Predictions of a model fitted to DFT for real and hypothetical materials:

Calculations on B10K4Na6O25Zn5 in C2/c, no. 15 with ML-r²SCANh yield a predicted band gap of 4.82 eV.